Estimated by a model fitted to DFT

[ML-estimated HSE] monoclinic HfO2, nearest-neighbor Cr_i–Be_Hf pair (remark: shallow levels aren't counted): trap level Et − Ev (-/0) = 3.58 eV
[estimated HSE] 4H-SiC, nearest-neighbor Cu_i–As_C pair (remark: shallow levels aren't counted): trap level Et − Ev (0/2+) = 2.14 eV
[ML-estimated HSE] alpha-Al2O3 (R-3c, #167), nearest-neighbor Co_i–Cl_O pair (remark: shallow levels aren't counted): trap level Et − Ev (3+/4+) = 0.63 eV